According to ML-HSE06 hybrid DFT, Cr<sub>2</sub>SeSBr<sub>2</sub> (Pmm2) has a predicted energy gap of 1.22 eV.
At the ML-r²SCAN+rVV10 with HSE06 band edges level, orthorhombic AlInN<sub>2</sub>(010) [wurtzite (10-10)] covered by antifluorite K<sub>2</sub>Te(111) shows a valence band offset ΔE<sub>v</sub> (positive if lower in AlInN<sub>2</sub>) of -0.05 eV.
At the ML-r2SCAN meta-GGA level, W<sub>3</sub>Ag deposited on amorphous Al<sub>2</sub>O<sub>3</sub>, with 7 O/nm² at the interface (remark: a learned potential made the glass; this method failed a lab check) shows an effective workfunction Φ<sub>eff</sub> of 5.06 eV.
According to ML-r²SCAN with HSE06's shift, glassy Te<sub>0.56</sub>Ge<sub>0.25</sub>Ti<sub>0.1</sub>Al<sub>0.09</sub>O<sub>1.96</sub> (remark: a learned potential made the glass; this method failed a lab check) has a predicted E<sub>Tauc</sub> of 3.79 eV.
According to ML-r²SCAN+rVV10, body-centered tetragonal In(110) grown on orthorhombic Ca<sub>3</sub>AsN(110) (remark: this method failed a lab check) has a work of separation per unit area of 1.19 J m-2.
According to ML-r²SCAN+rVV10, amorphous Bi60Ga23In17 oxide (remark: a learned potential made the glass) has a modulus of elasticity of 55 GPa.
According to ML-r2SCAN meta-GGA, Ba<sub>4</sub>SrCu (P2<sub>1</sub>/m) has a predicted energy gap of 0.00 eV.
According to ML-r²SCAN+rVV10, orthorhombic KNbO<sub>3</sub>(100) grown on cubic Ge(100) (remark: this method failed a lab check) has a work of separation per unit area of 0.78 J m-2.
According to ML-r²SCAN+rVV10, K<sub>3</sub>LaNbAg<sub>5</sub>Te<sub>5</sub>O<sub>3</sub> (P1) has a bulk modulus of 33.5 GPa.
At the ML-r2SCAN meta-GGA level, Mg3RuO6 (R-3) shows a ħω_p of 1.01 eV.
According to ML-HSE06 hybrid DFT, glassy Mg<sub>0.61</sub>Si<sub>0.31</sub>Y<sub>0.05</sub>Al<sub>0.03</sub>O<sub>1.35</sub> (remark: a learned potential made the glass) has a predicted bandgap with tail states of 5.17 eV.
At the ML-r²SCAN+rVV10 with HSE06 band edges level, fcc Cu(111) deposited on cubic BAs(110) (remark: this method failed a lab check) shows an electron barrier height of 1.34 eV.
At the ML-r2SCAN meta-GGA level, La7Sc14Nb2ZnFe10 (P1) shows a formation enthalpy of 0.07 eV atom⁻¹.
At the ML-r²SCAN+rVV10 level, glassy Ge<sub>0.73</sub>Zn<sub>0.27</sub>O<sub>1.73</sub> (remark: a learned potential made the glass) shows a density of 4.35 g cm⁻³.
At the ML-r²SCAN+rVV10 level, Sr<sub>4</sub>Y<sub>3</sub>Cd<sub>2</sub>I<sub>7</sub>O<sub>7</sub> (Cm) shows a predicted energy gap of 3.12 eV.
According to ML-r²SCAN+rVV10, CsSb5S8 (Cm) has a formation enthalpy of -0.45 eV atom⁻¹.
According to ML-r2SCAN meta-GGA, melt-quenched amorphous Co<sub>0.62</sub>B<sub>0.25</sub>Ni<sub>0.13</sub> (remark: a learned potential made the glass; the modulus is about 15% above a fully relaxed glass's) has a modulus of elasticity of 181 GPa.
At the ML-r2SCAN meta-GGA level, Sc<sub>4</sub>RuRh (P4/mmm) shows a predicted energy gap of 0.00 eV.
According to ML-HSE06 with spin-orbit coupling, Al<sub>6</sub>C<sub>5</sub> (C2/m) has a predicted energy gap of 1.25 eV.
According to ML-DD-r²SCANH with spin-orbit coupling, RbSH (P2<sub>1</sub>/c) has a predicted energy gap of 6.13 eV.
According to ML-r²SCAN+rVV10, Nb<sub>5</sub>As<sub>8</sub> (P312) has a predicted energy gap of 0.00 eV.
According to ML-r²SCAN with hybrid band edges, amorphous La<sub>2</sub>O<sub>3</sub> deposited on Si (remark: a learned potential made the glass; this method failed a lab check) has a conduction-band offset ΔE<sub>c</sub> (La<sub>2</sub>O<sub>3</sub> relative to Si) of 1.75 eV.
According to ML-r²SCAN+rVV10, a (130)-oriented surface of InTe<sub>2</sub> (Cmcm) has a surface energy σ of 0.31 J m-2.
According to ML-r2SCAN meta-GGA, a (110)-oriented surface of Mn<sub>4</sub>Nb<sub>3</sub>Ti (P4/mmm) has a H adsorption energy (r2SCAN) of -1.07 eV.
At the ML-r2SCAN meta-GGA level, TiRh<sub>2</sub> (C2/m) shows a shear modulus G of 90 GPa.
According to ML-r²SCAN with HSE06's shift, glassy S<sub>0.6</sub>Ge<sub>0.28</sub>Te<sub>0.12</sub> (remark: a learned potential made the glass; this method failed a lab check) has a predicted E<sub>Tauc</sub> of 1.77 eV.
At the ML-r2SCAN meta-GGA level, Sn and Ta on each other's sites in SnTa2O6 (C2/c) (charge: 0) shows an energy cost of swapping two nearby atoms of 2.92 eV.
According to ML-r2SCAN meta-GGA, a neutral Ag vacancy in Ag<sub>3</sub>Au(SO<sub>4</sub>)Te (P-1) (silver chemical potential at its upper limit) has a defect formation enthalpy ΔH<sub>f</sub> of 0.64 eV.
At the ML-r²SCAN with HSE06 band edges level, the H interstitial in ordered MgSiAs<sub>1.5</sub>P<sub>0.5</sub> (C2) (at the chemical potential limit most favorable to the defect) (remark: further charges may be stable) shows a formation energy with the Fermi level at midgap of 1.53 eV.
At the ML-r2SCAN meta-GGA level, Ba<sub>5</sub>AgPb<sub>3</sub> (P6<sub>3</sub>/mcm) shows a ħω_p of 1.63 eV.
At the ML-r2SCAN meta-GGA level, Sm<sub>2</sub>S<sub>3</sub> (C2) shows an electron effective mass m* of 0.57 mₑ.
According to ML-r2SCAN meta-GGA, Ra<sub>11</sub>In<sub>6</sub>O<sub>3</sub> (I4/mcm) (remark: without LO-TO splitting) has a highest phonon wavenumber at q = 0 (without LO–TO splitting) of 263 cm⁻¹.